Surrogate-model predictions

## magnesium oxide MgO, Co_i diffusion, charge state -1
estimated r²SCAN results
migration barrier: 0.55 eV

## hafnon (HfSiO4), Ba_Hf-W_Si pair
ML-predicted HSE06 results
remark: shallow levels aren't counted
transition level above valence band (-3/-4): 7.05 eV